A fitted model's guesses for materials that may not exist (not calculations).

| Crystal | Space group | Method | Drude plasma frequency [eV] |
|---|---|---|---|
| Al5Zn2Cr3W5 | P-1 | ML-DFT-r2SCAN | 2.08 |
| Mn3Si4Ti2 | #64 | ML-DFT-r2SCAN | 2.01 |